ML-r2SCAN+rVV10 gives AuP3 in P-421m, #113 a B of 84 GPa.
ML-DFT-r2SCAN gives Hf3FeH in Cmcm a B of 123 GPa.
ML-DFT-r2SCAN gives Mn3Ag2Sn7Pt12Au6 in P-6m2 a B of 151 GPa.
ML-r2SCAN+U predicts that BaLa2Cr2TiO9 in Cmmm, #65 has a B of 191 GPa.